Estimated by a model fitted to DFT

| compound | symmetry | system | functional | remark | result |
|---|---|---|---|---|---|
| AsGa | - | Al at the Ga position complexed with Cu at the Ga position | ML-DFT-HSE06 | shallow levels aren't counted | acceptor level (0/-) above Ev 0.16 eV |
| rutile SnO2 | P42/mnm | interstitial H next to interstitial Mn | ML-DFT-HSE06 | shallow levels aren't counted | double donor level (2+/+) above Ev 2.31 eV |